Learned estimates of DFT results for real and hypothetical materials:

- Li2CuNiO4 in C2/c, no. 15: ML-r2SCAN+U estimated smallest direct band-gap energy E_g,dir 0.89 eV
- KTbZnSe3 in Cmcm, no. 63: ML-r2SCANh (remark: 4f levels left out) estimated smallest direct band-gap energy E_g,dir 3.13 eV